Rough figures, taken from calculations and perturbed at random

formula & symmetry & system & functional & remark & result \\
\hline
bixbyite Y2O3 & - & Al_Y-Ge_Y pair & approximate HSE06 & - & +1/-1 level relative to the VBM 3.73 eV \\
wurtzite ZnO & - & nearest-neighbor pair of a Na_Zn substitution and Al substituting for Zn & approximate HSE06 & a level of Na_Zn may be missing & binding energy for E_F pinned at mid-gap 1.14 eV \\
wurtzite GaN & - & nearest-neighbor pair of an extra, interstitial F atom and a Zn atom occupying a Ga site & approximate HSE06 & Zn_Ga–F_i can rearrange into a lower defect; F_i can rearrange into a lower defect & fixed-charge binding energy for Zn_Ga(-1) + F_i(+1) → Zn_Ga–F_i(0) 0.84 eV \\
α-quartz SiO2 & - & complex of carbon in place of one oxygen atom and substitutional magnesium on the silicon sublattice & approximate HSE06 & C_O–Mg_Si(+2) has rearranged away from the named sites; C_O–Mg_Si(+2) may not be converged; the host may rearrange around Mg_Si(0) & binding energy of the complex formed via C_O(+2) + Mg_Si(0) → C_O–Mg_Si(+2) 9.02 eV \\
α-Al2O3 & - & C on O's site next to F on O's site & approximate HSE06 & - & transition level above valence band (+1/0) 3.03 eV \\
2H-MoS2 & P63/mmc & Cl on S's site next to a vacancy of Mo & approximate HSE06 & - & binding energy (positive if they attract) (Cl_S(+1) + v_Mo(-2) → Cl_S–v_Mo(-1)) 2.31 eV \\
AlAs & - & mobile interstitial Ga in charge state +1, zinc-blende & approximate r2SCAN & - & diffusion barrier (in all three dimensions) 1.41 eV \\
4H-SiC & - & interstitial H beside Al on the Si site & approximate HSE06 & - & binding energy when E_F lies at the valence band's top 1.02 eV \\
HfZrO4 & Pc & yttrium atom occupying a zirconium site beside a lanthanum atom occupying a hafnium site, an ordered alloy & approximate HSE06 & the host may rearrange around La_Hf–Y_Zr(+2); the host may rearrange around La_Hf(+1); the host may rearrange around Y_Zr(+1) & reaction energy gain for La_Hf(+1) + Y_Zr(+1) → La_Hf–Y_Zr(+2) 0.24 eV \\
rock-salt MgO & - & B on Mg's site next to Sc on Mg's site & approximate HSE06 & B_Mg–Sc_Mg(-2) has rearranged away from the named sites; some electrons of B_Mg(-2) may be the host's own & energy lowering upon pairing, B_Mg(-2) + Sc_Mg(0) → B_Mg–Sc_Mg(-2) 1.68 eV \\
alpha-quartz GeO2 & P3121 & complex of substitutional F on the O site and substitutional F on the O site at nearest-neighbour separation & approximate HSE06 & - & binding energy at E_F = mid-gap -0.45 eV \\
h-BN & P63/mmc & Al_B-C_N pair & approximate HSE06 & - & charge-neutral pair binding energy -0.18 eV \\
YF3 & - & O_int^-2, orthorhombic & approximate r2SCAN & - & rate-limiting migration barrier (within the (1 0 0) plane) 0.95 eV \\
Ge & - & Si_i carrying total charge 0, diamond-cubic & approximate r2SCAN & - & kinetic barrier to long-range diffusion (in all three dimensions) 0.78 eV \\
polar orthorhombic HfO2 & - & C_O-V_O complex & approximate HSE06 & - & position of the -2/-4 level above the VBM 5.68 eV \\
β-Ga2O3 & - & 1NN complex of one F atom in place of a host O atom with a single In atom replacing Ga & approximate HSE06 & - & binding energy (positive if they attract) (between neutral defects) 0.15 eV \\
zinc-blende GaAs & - & Sn_Ga-Sn_Ga complex & approximate HSE06 & - & neutral-state association energy -0.32 eV \\
β-Si3N4 & - & single O atom replacing N in the first coordination shell of substitutional O on the N site & approximate HSE06 & the host may rearrange around O_N–O_N(-2); the host may rearrange around O_N(-1) & complex binding energy for total charge -2 0.22 eV \\
monoclinic ZrO2 & - & C in place of one O atom & approximate HSE06 & - & thermodynamic charge transition level (+3/-2) from the valence band 2.12 eV \\
ZnSe & F-43m & vacancy-mediated Ga diffusion, zinc-blende, on Zn's site, paired with a vacancy of Zn, charge -1 & approximate r2SCAN & - & migration enthalpy (in all three dimensions) 1.53 eV \\
Sc2O3 & Ia-3 & interstitial P in charge state +5, bixbyite & approximate r2SCAN & r2SCAN's barrier changed by -0.66 eV from the smaller supercell to the larger, so it may not be converged in the cell's size & hopping barrier for long-range diffusion (in all three dimensions) 1.82 eV \\
ZnS & F-43m & Ca migration by the vacancy mechanism, zinc-blende, on Zn's site, paired with a vacancy of Zn, charge -2 & approximate r2SCAN & The r2SCAN search in 216 sites also met a path whose top is at only about 1.3 eV & hopping barrier for long-range diffusion (in all three dimensions) 1.33 eV \\
zinc-blende SiGe & F-43m & vacant Ge site next to a F atom at an interstitial site, an ordered alloy & approximate HSE06 & v_Ge–F_i(0) can rearrange into a lower defect; v_Ge–F_i can rearrange into a lower defect; v_Ge(0) can rearrange into a lower defect; F_i can rearrange into a lower defect & neutral complex dissociation energy 2.37 eV \\
diamond & - & complex of Ge on the C sublattice and Mg at a site normally held by C at nearest-neighbour separation & approximate HSE06 & - & distance of the 0/-1 level below the conduction band 1.04 eV \\